A fitted model's guesses for possibly hypothetical materials:

[ML-DFT-r2SCAN] Sc3VN4 (space group P63/mmc): electronic zero-frequency reflectivity R(0) = 0.351